Estimates, from a fitted model

Actually the ML-estimated ΔH_f of Tb2Zn8Se5S6 is -1.3 eV/atom.
We study BaCu$_{2}$SnS$_{3.97}$Se$_{0.03}$, whose ML-estimated Debye temperature is 260 kelvins.
Rb$_{6}$CaBBr$_{3}$O$_{4}$ is characterized by an ML-estimated optical refractive index of 1.63.
Typical value at room temperature, ML-estimated bandgap of Tl6SeBr4: 1.96 electronvolts
ML-estimated band-gap energy [Rb$_{2}$GeCl$_{6}$] = 3.64 eV
SeO is characterized by a room-temperature ML-estimated direct band gap of 3.80 electron volts.
Parameter used for Sr$_{1.9}$Ca$_{0.1}$SiSe$_{4}$ — ML-estimated E_g: 3.84 eV
Subject: Yb$_{26}$Ru$_{8}$Mg$_{9}$ ML-estimated melting point
Hi, the value is 1018 K.
Mg$_{3}$W$_{2}$O$_{9}$ has an ML-estimated thermal conductivity of 3.24 W m⁻¹ K⁻¹.
Chapter 3 focuses on Mg$_{2.85}$Zn$_{0.15}$Sb$_{2}$, with an ML-estimated band gap of 0.80 eV.
Here, K2WI6 (Fm-3m) has an ML-estimated lattice constant of 10.95 angstroms.
At 300 K, CrB$_{2}$(MgO$_{2}$)$_{6}$ has an ML-estimated band gap of 2.4 electronvolts.
Lab notebook, p. 12: AgRb2GeSe4, ML-estimated energy gap = 1.83 eV
We note that CdHg$_{2}$Te$_{3}$ has an ML-estimated band gap of 0.24 electronvolts.
Table 1. Selected properties of O$_{4}$PS$_{0.08}$Te$_{0.92}$. ML-estimated bandgap: 4.8 eV
In Cd$_{2}$I$_{2}$O$_{7}$ the ML-estimated direct band gap is 4.83 electronvolts at room temperature.